Learned estimates of DFT results for known or invented materials (not first-principles results)

When single-layer MoS₂/RuAl(110) is calculated with ML-r2SCAN+rVV10 with HSE06 band edges (remark: this method failed a lab check), the electron barrier is 0.79 eV.
We ran ML-r2SCAN+rVV10 with HSE06 band edges on monolayer ZrS2 on Cr(110) (remark: this method failed a lab check) and found that its electron barrier is 0.65 eV.
When monolayer h-BN on Ta(100) is calculated with ML-r2SCAN+rVV10 with HSE06 band edges (remark: this method failed a lab check), the electron barrier is 1.68 eV.
We ran ML-r2SCAN+rVV10 with HSE06 band edges on single-layer α-In₂Se₃ (tetrahedral In down)/Co(0001) (remark: this method failed a lab check) and found that its electron barrier is 0.14 eV.
When monolayer SnSe2 on AuAl2(111) is calculated with ML-r2SCAN+rVV10 with HSE06 band edges (remark: this method failed a lab check), the electron barrier is 0.07 eV.
We ran ML-r2SCAN+rVV10 with HSE06 band edges on single-layer h-BN/Ni(111) (remark: this method failed a lab check) and found that its electron barrier is 2.07 eV.
We ran ML-r2SCAN+rVV10 with HSE06 band edges on monolayer SnSe2 on Fe(110) (remark: this method failed a lab check) and found that its electron barrier is 0.38 eV.
We ran ML-r2SCAN+rVV10 with HSE06 band edges on single-layer MoSSe (S side down)/PtTe (remark: this method failed a lab check) and found that its electron barrier is 0.55 eV.
When single-layer HfSe₂/RuO₂(110) is calculated with ML-r2SCAN+rVV10 with HSE06 band edges (remark: this method failed a lab check), the electron barrier is 0.70 eV.
We ran ML-r2SCAN+rVV10 with HSE06 band edges on single-layer HfSe₂/Cd(0001) (remark: this method failed a lab check) and found that its electron barrier is 0.18 eV.
When single-layer PbI₂/Ag(100) is calculated with ML-r2SCAN+rVV10 with HSE06 band edges (remark: this method failed a lab check), the electron barrier is -0.25 eV.
We ran ML-r2SCAN+rVV10 with HSE06 band edges on single-layer WSSe (Se side down)/IrTe₂ (remark: this method failed a lab check) and found that its electron barrier is 1.45 eV.